Neural-network predictions for possibly hypothetical materials (not calculations)

Q: What does ML-DFT (r2SCAN) give for sodium dodecahydro-closo-dodecaborate [Fm3̄, #202] (evaluated at temperature T = 300 K)?
A: The median relaxation time τ of the heat carriers is 4.1 ps.

Task: estimate the ML-r2SCAN+U result for MnInSeO₆ [C2, #5] (evaluated at temperature T = 300 K).
Answer: median relaxation time τ of the heat carriers 11 ps

Task: estimate the ML-DFT (r2SCAN) result for Y₃AsO₃ [C2/m, #12] (evaluated at temperature T = 300 K).
Answer: median relaxation time τ of the heat carriers 5 ps

Q: What does ML-DFT (r2SCAN) give for Sn₂GeSi [I4̄2d, #122] (evaluated at temperature T = 300 K)?
A: The median relaxation time τ of the heat carriers is 230 ps.

Task: estimate the ML-r2SCAN+U result for ScNbO4 [P-421m] (at 300 K).
Answer: median relaxation time τ of the heat carriers 3.0 ps

Task: estimate the ML-r2SCAN+U result for the cesium rubidium manganese fluoride Cs₂RbMnF₆ [I4/mmm, #139] (evaluated at temperature T = 300 K).
Answer: median relaxation time τ of the heat carriers 3.5 ps

Task: estimate the ML-r2SCAN+rVV10 result for the potassium copper sulfide KCu₃S₂ [P3̄m1, #164] (evaluated at temperature T = 300 K).
Answer: median relaxation time τ of the heat carriers 4 ps

Task: estimate the ML-r2SCAN+rVV10 result for Tl₂GeAs₂S₆ [P3̄, #147] (evaluated at temperature T = 300 K).
Answer: median relaxation time τ of the heat carriers 1.6 ps